{"formula": "Sr₂PbWO₆", "sg": "P2₁/c", "xc": "ML-r2SCAN", "strongest infrared line wavenumber [cm^-1]": 441}
{"formula": "Ba₃Bi₂Te₂Se₄", "sg": "P4̄m2", "xc": "ML-r2SCAN+rVV10 and r2SCAN", "strongest infrared line wavenumber [cm^-1]": 82}